Surrogate-model predictions

{"formula": "Fm-3m Li2Te(111) on P4/nmm LaSF(001)", "xc": "ML-estimated r2SCAN+rVV10", "work of interfacial separation [J/m2]": 0.5}
{"formula": "tetragonal CaCrO4 (110) with a 6H SiC (0001)A overlayer", "xc": "ML-estimated r2SCAN+rVV10", "work of interfacial separation [J/m2]": 2.53}
{"formula": "monoclinic As2Te3 (100) with a rhombohedral Pt2Te3 (0001) overlayer", "xc": "ML-estimated r2SCAN+rVV10", "remark": "this method failed a lab check: work of separation", "work of interfacial separation [J/m2]": 0.23}
{"formula": "TiO2 (101) [P42/mnm] with a cubic LaRh2 (111) overlayer", "xc": "ML-estimated r2SCAN+rVV10", "remark": "this method failed a lab check: work of separation", "work of interfacial separation [J/m2]": 2}
{"formula": "tetragonal K2PdCl4 (001) with a cubic RbI (100) overlayer", "xc": "ML-estimated r2SCAN+rVV10", "work of interfacial separation [J/m2]": 0.28}
{"formula": "cubic PdCu3 (100) with a hexagonal Ho (10-10) overlayer", "xc": "ML-estimated r2SCAN+rVV10", "work of interfacial separation [J/m2]": 3.54}
{"formula": "cubic TbTe (100) with a cubic Nb3Al2C (100) overlayer", "xc": "ML-estimated r2SCAN+rVV10", "work of interfacial separation [J/m2]": 1.74}
{"formula": "P4/mmm FePt(001) on P-6m2 MoC(10-10)", "xc": "ML-estimated r2SCAN+rVV10", "work of interfacial separation [J/m2]": 5.15}
{"formula": "Fm-3m Ir2P(111) on P-3m1 Ge2Sb2Te5(0001)", "xc": "ML-estimated r2SCAN+rVV10", "remark": "this method failed a lab check: work of separation", "work of interfacial separation [J/m2]": 1.24}
{"formula": "orthorhombic BiNbO4 (010) with a cubic Ag (111) overlayer", "xc": "ML-estimated r2SCAN+rVV10", "remark": "this method failed a lab check: work of separation", "work of interfacial separation [J/m2]": 0.5}
{"formula": "Im-3m K(110) on Cmcm TaB(001)", "xc": "ML-estimated r2SCAN+rVV10", "work of interfacial separation [J/m2]": 0.98}
{"formula": "orthorhombic Cu2ZnSiS4 (010) with a trigonal MgO2H2 (0001) overlayer", "xc": "ML-estimated r2SCAN+rVV10", "work of interfacial separation [J/m2]": 0.23}